Approximate values: calculated results with some random noise added.

Method: approximate HSE; property: metastable charge-state transition level (3−/2−) under the CBM; structure: N on O's site next to a vacancy of La in rhombohedral LaAlO3 (R-3c); value: about 3.5 eV.
We consider Pmc21 InGaN2(100) [wurtzite (11-20)] on F-43m ZnS(110), for which the approximate r2SCAN+rVV10 separation work is about 0.63 J m-2.
With exchange and correlation described by approximate r2SCAN with HSE06 band edges, the p-type SBH for MoNb in contact with SiO2 (remark: a learned potential made the glass; doubtful) is 5.8 eV.
The short answer is that the approximate r2SCAN+rVV10 work of separation without relaxation for monolayer HfS2 on Ta(110) (remark: the sheet didn't stay whole) is 2.80 J m-2.
[approximate PBE0] The association energy (Ga_Si^{-} + K_i^{-} -> (Ga_Si-K_i)^{2-}, positive means attraction) for substitutional Ga on the Si site adjacent to K in an interstitial position (Ga_Si–K_i) in alpha-quartz SiO2 (remark: the host may rearrange around Ga_Si–K_i(-2); some electrons of Ga_Si–K_i(-2) may be the host's own; the host may rearrange around K_i(-1)) is about 0.80 eV.
The table lists the approximate r2SCAN (VASP, on a learned potential's structure, coarse mesh) segregation energy per defect for the Σ = 11 (113) boundary in rhodium with sulfur segregated to the large-volume substitutional site as -0.9 eV.
Method: approximate r2SCAN+rVV10 with HSE06 band edges; property: n-type SBH; structure: h-BN monolayer on a Nb (100) electrode; value: about 1.36 eV.
The approximate HSE number for the metastable charge-state transition level (4+/5+) referenced to the VBM of substitutional Li on the Ga site adjacent to substitutional N on the O site (Li_Ga–N_O) in β-Ga2O3 (No. 12) (remark: Li_Ga–N_O(+5) has rearranged away from the named sites; the host may rearrange around Li_Ga–N_O(+5); Li_Ga–N_O(+5) may not be converged) is 1.1 eV.
Using approximate HSE, we find that the association energy (neutral defects, positive means attraction) for substitutional Ga on the Al site adjacent to substitutional La on the Al site (Ga_Al–La_Al) in alpha-Al2O3 is -0.50 eV.
